## GaSb/In0.5625Ga0.4375As0.125P0.5625Sb0.3125 interface, strained to InAs0.625P0.375 (110)
ML-HSE06 + spin-orbit coupling results
remark: this method failed a lab check
CBO (In0.5625Ga0.4375As0.125P0.5625Sb0.3125 − GaSb): -0.6 eV